- ordered Na2ZnSe1.5S0.5 (Ibam, orthorhombic): ML-r2SCAN Debye temperature of the mean phonon frequency 277 K
- Cl1 Dy1 S1 (R-3m, rhombohedral): ML-r2SCAN Debye temperature of the mean phonon frequency 333 K
- Hg3 S1 Se2 (Cmc21, orthorhombic): ML-r2SCAN+rVV10 Debye temperature of the mean phonon frequency 220 K
- Cs1 S2 Tb1 (R-3m, rhombohedral): ML-r2SCAN+rVV10 Debye temperature of the mean phonon frequency 290 K
- Ba1 Ge2 Mg1 O8 Sr2 (P-3m1, trigonal): ML-r2SCAN Debye temperature of the mean phonon frequency 636 K
- Ca1 Cu1 Sc1 Se3 (Cmcm, orthorhombic): ML-r2SCAN+rVV10 Debye temperature of the mean phonon frequency 286 K
- Zr5Al3N (P63/mcm): ML-r2SCAN Debye temperature of the mean phonon frequency 423 K
- Al1 Ga1 Hg1 Se3 Te1 (P-1, triclinic): ML-r2SCAN+rVV10 Debye temperature of the mean phonon frequency 295 K